Ga (Im-3m, no. 229), Ga hopping between interstitial positions, path: the easiest
functional: ML-r²SCAN on a learned potential's paths
migration barrier: 0.0 eV

Sc3Y on a HfO2 substrate
functional: ML-DFT-r2SCAN
remark: a learned potential made the glass
work of adhesion W_ad for rigid separation: 4.3 J/m2

Nd0.6Ti0.4O1.7 on top of GaN
functional: ML-r²SCAN with hybrid band edges
remark: a learned potential made the glass; this method failed a lab check; 4f levels left out
electron tunneling barrier: 1.4 eV

BaSrMo2O8 (P21/c)
functional: ML-DFT-HSE06
electronic contribution to the dielectric constant: 3.1

Pb(111) deposited on Ti-terminated CaTiO3(010)
functional: ML-r²SCAN+rVV10
remark: this method failed a lab check
ideal work of separation: 0.5 J/m2

amorphous Sb60La34Y6 oxynitride with 10% N
functional: ML-DFT-r2SCAN
remark: a learned potential made the glass
per-atom formation energy: -2.3 eV atom⁻¹

Pd3In2 (Cmcm)
functional: ML-DFT-r2SCAN
G-modulus: 36 GPa

Ti15IrSr8Ba8O48 (Imm2, no. 44)
functional: ML-r²SCANh
estimated band gap: 1.5 eV

CaRb4Br6 (R-3c, no. 167), temp. 300 K
functional: ML-r²SCAN+rVV10
isotopically pure κ_ph: 0.4 W m⁻¹ K⁻¹

In(101) deposited on Mo-terminated Mo3Si(110)
functional: ML-r²SCAN+rVV10
remark: this method failed a lab check
ideal work of separation: 2.9 J/m2

V3NbRa4Te2O20 (Pbca, no. 61), migration of the Ra vacancy, ion charge: 2, path: the easiest
functional: ML-r²SCAN on a learned potential's paths
migration barrier: 1.5 eV

FeRaP (P4/nmm, no. 129)
functional: ML-DFT-r2SCAN
G-modulus: 15 GPa

HfRu on CdZnTe2(110)
functional: ML-r²SCAN with HSE06 band edges
remark: this method failed a lab check
barrier height Φ_Bn: 0.4 eV

C26H32N2O13 (C2)
functional: ML-DFT-HSE06
estimated band gap: 4.4 eV

HgAg2GeS4 (Pc, no. 7), neutral vacant Hg site, at the Hg-rich extreme
functional: ML-DFT-r2SCAN
formation energy: 2.0 eV

RuB2 on GaP(001)
functional: ML-r²SCAN with HSE06 band edges
remark: this method failed a lab check
barrier height Φ_Bn: 1.2 eV

TiN(100) deposited on BaBiO3(001)
functional: ML-r²SCAN+rVV10 with HSE06 band edges
remark: this method failed a lab check
barrier height Φ_Bn: -0.1 eV

Co(0001) deposited on Zr-terminated SrZrO3(010)
functional: ML-r²SCAN+rVV10 with HSE06 band edges
barrier height Φ_Bn: 2.1 eV

Mg6AsP6Pb2N9 (P1)
functional: ML-DFT-HSE06
estimated band gap: 1.6 eV

amorphous HfTaAlON (21.8 at.% Hf, 10 at.% Ta, 2.8 at.% Al, 51.1 at.% O and 14.4 at.% N)
functional: ML-r²SCAN with HSE06's shift
remark: a learned potential made the glass; this method failed a lab check
estimated Tauc gap: 3.7 eV

Cr bilayer
functional: ML-r²SCAN+rVV10
remark: this method failed a lab check
W_sep: 0.40 J/m2

GaAs/In0.3125Ga0.6875As0.9375P0.0625 heterojunction on AlAs(001)
functional: ML-HSE06 with spin–orbit coupling
remark: this method failed a lab check
CBM of the second layer relative to the first layer: -0.3 eV

GaSrO (10-2) surface (P21/m, no. 11)
functional: ML-DFT-r2SCAN
surface energy per unit area: 0.6 J/m2

TaKO2 (11-21) surface (P63/mmc, no. 194), from the bulk band edges
functional: ML-DFT-HSE06
VBM depth below vacuum: 2.7 eV